Estimated by a model fitted to DFT

- Ti5Al2C3 (0001) deposited on MgSe (100): ML-predicted r2SCAN+rVV10 (remark: this method failed a lab check: work of separation) separation work 2.08 J m-2
- K3OI (100) deposited on TcP3 (100): ML-predicted r2SCAN+rVV10 separation work 0.8 J m-2
- Ru (10-11) deposited on Ir (100): ML-predicted r2SCAN+rVV10 separation work 5.93 J m-2
- K (111) deposited on LaRh2 (100): ML-predicted r2SCAN+rVV10 separation work 1.03 J m-2
- Fm-3m Cu(111) on F-43m InP(111)B: ML-predicted r2SCAN+rVV10 (remark: this method failed a lab check: work of separation) separation work 1.95 J m-2
- TaN (10-10) (P-6m2) deposited on FePt (101): ML-predicted r2SCAN+rVV10 separation work 1.89 J m-2
- I4/m Hf5Te4(110) on Pnma Mg2SiO4(100): ML-predicted r2SCAN+rVV10 (remark: this method failed a lab check: work of separation) separation work 0.66 J m-2
- BaPd (010) deposited on SrSn (001): ML-predicted r2SCAN+rVV10 separation work 0.87 J m-2
- TiIr3 (110) deposited on AlB2-type YSi2 (11-20): ML-predicted r2SCAN+rVV10 separation work 4.23 J m-2
- NbIr (110) deposited on MnIr (110): ML-predicted r2SCAN+rVV10 separation work 4.91 J m-2
- Imm2 Cu2SnTe3(101) on Pm-3n Nb3Ge(111): ML-predicted r2SCAN+rVV10 separation work 2.85 J m-2
- Im-3m Na(100) on P63/mmc MoTe2(0001): ML-predicted r2SCAN+rVV10 (remark: this method failed a lab check: work of separation) separation work 0.56 J m-2
- Nb3S4 (10-10) deposited on SrTe (100): ML-predicted r2SCAN+rVV10 (remark: this method failed a lab check: work of separation) separation work 0.95 J m-2
- TaAs2 (20-1) deposited on Mo (110): ML-predicted r2SCAN+rVV10 separation work 3.64 J m-2
- SrMoO4 (001) deposited on YN (100): ML-predicted r2SCAN+rVV10 separation work 0.72 J m-2
- Fm-3m Ir(111) on P63/mmc CaIn2P2(0001): ML-predicted r2SCAN+rVV10 (remark: this method failed a lab check: work of separation) separation work 2.89 J m-2